Estimates, from a fitted model

Table. ML-estimated electron effective mass [m_e].
cubic Ni1.015Co0.435In1.1Sn0.45O4 (Fd-3m), 0.29
cubic Sr1.15Bi1.7Sn0.135Ti0.015O4 (Fd-3m), 0.9
ZnCl, 0.52
H2Se, 0.50
Er2Nb2Se5, 0.74
HgSe0.26S0.74, 0.069
KBeP, 0.51
TbP5, 0.49
CaSeS4·2H2O, 1.1
Al3Cl7, 1.5
Cd2.792Mg0.698Y0.01Sb2, 0.12
Cd1.15In1.53Rh0.17Sn0.15O4, 0.23
ordered K0.25Na1.75Te, 0.23
Cu3AuSe2, 0.21
Cd1.45In1.1Sn0.4275Ti0.0225O4, 0.20
DyRuO4Br, 1.5
In0.28La0.72N, 0.48
Mg2Ga2S5, 0.26
SiN3, 1.1
Zn3.89Cd0.11Se4, 0.14
Y5W2N9, 1.0
Gd2NCl2.88Br0.12, 6.7
La6Zn5CdSe15, 0.56
Cd1.45In1.1Sn0.3825Ti0.0675O4, 0.21